These calculated values have been blurred a little, so none is exact

[approximate HSE06] monoclinic HfO2 [P21/c], F on O's site next to Sr on Hf's site (remark: at or just beyond a band edge in HSE06): ε(-1/-2) referenced to the valence band edge = 5.64 eV
[approximate HSE06] low quartz (SiO2), nearest-neighbour pair of an interstitial K atom and C on the Si sublattice: binding energy (positive if they attract) (C_Si(0) + K_i(+1) → C_Si–K_i(+1)) = 0.11 eV
[approximate HSE06] 4H-SiC [P63mc], S on C's site next to interstitial H (remark: S_C–H_i(+3) is lower with its parts further apart): binding energy (attraction positive) for S_C(+2) + H_i(+1) → S_C–H_i(+3) = -0.79 eV
[approximate HSE06] wurtzite GaN, F occupying one N site directly beside one As atom in place of a host N atom: energy gain upon As_N(0) + F_N(+2) → As_N–F_N(+2) = 0.05 eV
[approximate HSE06] baddeleyite (ZrO2), O vacancy: transition level below conduction band (+2/+1) = 0.84 eV
[approximate HSE06] β-Ga2O3, extra Li atom between lattice sites in the first coordination shell of one S atom in place of a host O atom: +3/+1 level relative to the VBM = 1.17 eV
[approximate HSE06] θ-Al2O3, Hf_Al-N_O pair: charge-conserving binding energy for Hf_Al(-1) + N_O(-1) → Hf_Al–N_O(-2) = -0.47 eV
[approximate HSE06] hexagonal La2O3 [P-3m1], complex of N replacing an O atom and a vacancy on the O site (remark: a level of N_O–v_O may be missing): ε(-1/-2) above the valence band maximum = 5.4 eV
[approximate HSE06] diamond cubic Si [Fd-3m], Al on the Si sublattice and Se occupying one Si site on neighbouring sites (remark: at or just beyond a band edge in HSE06): 0/-1 level, VBM-referenced = 0.56 eV
[approximate r2SCAN] Y2O3, interstitial Ni carrying total charge +2, bixbyite, unpaired electrons: 2: kinetic barrier to long-range diffusion (in all three dimensions) = 1.19 eV
[approximate HSE06] h-BN, C at a site normally held by N and one Mg atom in place of a host B atom on neighbouring sites (remark: C_N–Mg_B(-2) has rearranged away from the named sites): binding energy (positive if they attract) (C_N(-1) + Mg_B(-1) → C_N–Mg_B(-2)) = 0.41 eV
[approximate r2SCAN] GaAs [F-43m], titanium migration by the interstitial mechanism, zinc-blende, charge +2, unpaired electrons: 2: rate-limiting migration barrier (in all three dimensions) = 0.93 eV
[approximate HSE06] HfZrO4 [Pc], complex of substitutional La on the Hf sublattice and Ta at a Hf site, an ordered alloy: position of the 0/-1 level above the VBM = 4.53 eV
[approximate r2SCAN] MgO [Fm-3m], Br migration by the interstitial mechanism, rock-salt, charge +1 (remark: The lowest form's or the saddle's largest moves, in the smaller cell and then in HSE06, add up to over 0.8 Å, so HSE06's value is less sure): migration energy (in all three dimensions) = 2.73 eV
[approximate HSE06] bulk 2H-WSe2, interstitial H: ε(+1/0) − E_V = 1.02 eV
[approximate HSE06] BAs [F-43m], interstitial Hf atom in charge state 0, zinc-blende: hopping barrier for long-range diffusion (in all three dimensions) = 2.26 eV